Surrogate-model predictions for materials that may not exist (not calculations):

## fcc Al(111) on top of orthorhombic Ge2ON2(010)
ML-r2SCAN+rVV10 results
remark: this method failed a lab check
work of separation: 2.44 J/m²

## BaYMg3FeO7 (space group P63mc)
ML-r²SCAN results
bulk modulus: 127 GPa

## Ge/Al0.6875Ga0.3125P on GaAs(110)
ML-HSE06 with spin–orbit coupling results
remark: this method failed a lab check
electron barrier from the first layer into the second: -0.09 eV

## amorphous Si69Ta23Sc8 oxynitride with 30% N
ML-r²SCAN results
remark: a learned potential made the glass
formation energy: -2.32 eV/atom

## tetragonal La2Pt3CuAs4 (space group P-4m2)
ML-r²SCAN results
estimated band gap: 0.00 eV

## tetragonal La4Fe2O(001) surface (space group I4/mmm)
ML-RPBE results
adsorption energy of N by RPBE: -1.46 eV

## orthorhombic germanium disulphide (space group Fdd2), Al_Ge
ML-DD-RSH-CAM results
remark: further charges may be stable
transition level above valence band (+1/0): 0.69 eV

## Mo(100)/ML ZrS2 junction
ML-r2SCAN+rVV10 results
unrelaxed work of separation: 3.11 J/m²